ML-r2SCAN+rVV10 predicts that non-crystalline Al-B-O-N (cation ratio Al:B = 72:28, N/(N+O) = 0.13) (remark: a learned potential made the glass) has a dens. of 2.86 g/cm3.
ML-r2SCAN+rVV10 gives tetragonal CdK$_2$GeSe$_4$ (I$\bar{4}$2m, no. 121) an enthalpy of formation of -0.96 eV/atom.
ML-r²SCAN gives non-crystalline Mg$_{0.6}$Al$_{0.31}$Sc$_{0.09}$O$_x$ (remark: a learned potential made the glass) a ΔE$_{form}$ of -2.98 eV/atom.
ML-r²SCAN predicts that CaGa2S2O2 (P42nm) (temperature: 300) has an average lattice thermal conductivity κ$_L$ at 300 K without isotope scattering (Boltzmann transport equation, r2SCAN) of 4.1 W/m-K.
ML-r2SCAN+rVV10 gives monoclinic UBaTe$_4$ (C2/m, no. 12) an unscreened plasma frequency of 2.27 eV.
ML-RPBE predicts that the orthorhombic RhNiSi$_2$ (110) surface (Pmc2$_1$, no. 26) has a RPBE-calculated nitrogen adsorption energy ΔE_N* of 0.39 eV.
ML-r²SCAN gives a neutral selenium vacancy (V$_\text{Se}$) in monoclinic Sb$_2$Se$_3$O$_{10}$ (C2/c, no. 15) (Se-rich limit) an E$_{form}$ of 4.09 eV.
ML-r²SCAN gives a neutral sulfur vacancy (V$_\text{S}$) in triclinic Mo$_6$Dy$_2$S$_9$ (P$\bar{1}$, no. 2) (S-rich limit) an E$_{form}$ of 3.54 eV.
ML-r2SCAN, quasi-harmonic to first order gives orthorhombic Al$_2$NiS$_3$ (Cmc2$_1$, no. 36) a r²SCAN orientation-averaged coefficient of linear thermal expansion at 300 K of 7.2 10⁻⁶/K.
ML-r²SCAN predicts that non-crystalline La-Hf-K-O-N (cation ratio La:Hf:K = 79:14:7, N/(N+O) = 0.13) (remark: a learned potential made the glass) has a static dielectric constant ε$_0$ of 25.1.
ML-r2SCAN+U gives the (101) surface of Fr6Na3NpNi4F24 (P21) (from the bulk band edges) an ionization energy of 6.18 eV.
ML-r²SCAN gives monoclinic LiNaGe$_2$F$_6$ (C2/c, no. 15) an elastic shear modulus of 10.1 GPa.
ML-r²SCAN gives ZrO$_2$ with a CdPb overlayer (remark: a learned potential made the glass; this method failed a lab check) an effective work function of the metal on the dielectric of 4.00 eV.
ML-HSE predicts that Sn on Cd's site in Cd3ZnTe4 (P-43m) (remark: further charges may be stable) has a (+1/0) defect level above the top of the valence band of 1.05 eV.
ML-HSE gives iodine replacing tellurium (I$_\text{Te}$) in tetragonal CdTe (cadmium telluride) (P4$_2$/nmc, no. 137) (remark: further charges may be stable) a (+1/0) defect level above the top of the valence band of 1.61 eV.
ML-r²SCAN predicts that non-crystalline Si$_{0.73}$Al$_{0.22}$Mg$_{0.05}$O$_x$ (remark: a learned potential made the glass) has a predicted band gap (tail states included) of 4.81 eV.
ML-r²SCAN gives tetragonal RuTiPtLa (I$\bar{4}$2m, no. 121) a predicted bandgap of 0.00 eV.
ML-PBEsol+U predicts that hexagonal Mn$_2$CaO$_4$ (P$\bar{6}$, no. 174) has a static ε$_r$ of 17.7.
ML-r2SCAN, quasi-harmonic to first order predicts that tetragonal PdNbSi (P4/nmm, no. 129) has a r²SCAN orientation-averaged coefficient of linear thermal expansion at 300 K of 8.3 10⁻⁶/K.
ML-r²SCAN gives orthorhombic Ga$_3$RhCa$_2$ (Cmmm, no. 65) an unscreened plasma frequency of 4.37 eV.
ML-r2SCAN+rVV10 with HSE06 band edges gives a WSe$_2$ (0001)/Ba$_2$ZrO$_4$ (001) junction a valence band offset (WSe$_2$ relative to Ba$_2$ZrO$_4$) of 0.24 eV.
ML-r2SCAN+U+rVV10 predicts that LaAgMnCl6 (P-31c) has a hole eff. mass of 4.9 m0.
ML-r2SCAN+rVV10 gives the rhombohedral AlInO$_3$ (11$\bar{2}$0) surface (R3m, no. 160) an ionization energy of 6.57 eV.
ML-r²SCAN predicts that orthorhombic NbTh$_2$BiO$_8$ (Pbcn, no. 60) has an elastic shear modulus of 61 GPa.